The numbers that follow are not calculations or measurements: all are machine-learned estimates of what the specified method would give. Some random noise has been added.

The predicted energy of segregation (dopant at the optimal interface site minus dopant in the semiconductor) for a single nitrogen atom replacing Si placed at the RuO2-on-Si (110) interface (remark: an idealized interface), using ML-r2SCAN, is -3.4 eV.
For Ag on Al's site next to P on O's site in rhombohedral LaAlO3 (R-3c), the ML-HSE06 binding energy (positive if they attract) (between neutral defects) is about 1.6 eV.
In the ML-r2SCAN+rVV10 description of the Cu (001)/SnO2 (110) (rutile type) interface with zirconium at a coverage of 0.85 ML (remark: this method failed a lab check: a work of adhesion's change between two substrates), the work of separation (relaxed, with the impurity staying on whichever surface gives the lower energy) is 1.0 J/m².
With ML-HSE06, the binding energy (positive if they attract) (between neutral defects) for Pd on Si's site next to interstitial Zn in diamond cubic Si (Fd-3m) is 1.78 eV.
What does ML-r2SCAN+rVV10 give for the relaxed separation energy per unit area of MoO2 (-101) (tugarinovite type) coated with Cu (111), with boron at 2.5 atoms per nm² at the boundary (remark: this method has passed no lab check, and failed one on pairs that react)? 1.9 J/m².
For reference, the ML-r2SCAN segregation energy (negative when the best interface site is more stable than a site inside the semiconductor) for zinc at a site normally held by Si at the plane of contact between Ru and Si (110) (remark: an idealized interface) is -2.2 eV.
ML-r2SCAN predicts the relaxed work of adhesion for an overlayer of Pd (111) on OsO2 (110) (rutile type) with 11.6 atoms of oxygen per square nanometre at the buried interface (remark: not checked against measurements) to be about 1.9 J/m².
Based on ML-HSE06, the complex binding energy for neutral pair from neutral constituents (> 0 is attractive) for the complex formed by Pt incorporated on the Zr sublattice and vanadium incorporated on the Zr sublattice in zircon (ZrSiO4) is estimated at 4.1 eV.
Estimated association energy (positive = bound) for neutral pair from neutral constituents for an Au–Fe defect pair (Au_{Si}–Feᵢ) in zinc-blende SiGe (ordered alloy structure) (ML-HSE06): about 1.5 eV.
[ML-HSE06] The binding energy for neutral defects (energy released on pairing) for N on Ge's site next to interstitial Zr in zinc-blende SiGe (F-43m, an ordered alloy) is 2.46 eV.
